SrCaV₂O₇ (strontium calcium vanadium oxide) in Pnma, migration of the calcium vacancy, ion charge: 2, path: the easiest | ML-HSE06 on a learned potential's paths | migration energy: 1.30 eV
La₃Gd₄YO₁₂ (lanthanum gadolinium yttrium oxide) in P3m1, migration of the lanthanum vacancy, ion charge: 3, path: the easiest | ML-r²SCAN on a learned potential's paths | migration energy: 2.64 eV
Sc2S3 in Fddd, Sc migration by the vacancy mechanism, charge: 3, path: the easiest | ML-HSE06 on a learned potential's paths | migration energy: 1.18 eV
Ga4SbP3 in P-43m, P migration by the interstitial mechanism, path: the easiest | ML-HSE06 on a learned potential's paths | migration energy: 0.86 eV